{"formula": "MoGaSi", "sg": "P3212", "case": "(0001) surface", "xc": "ML-RPBE", "C adsorption energy (RPBE) [eV]": 1.88}
{"formula": "Al3Co3Cu2Rh4", "sg": "P4/mmm", "case": "(110) surface", "xc": "an ML model of the study of adsorption in HSE06 (starting from r2SCAN's structures)", "HSE06 ΔE_ads(H) [eV]": -0.75}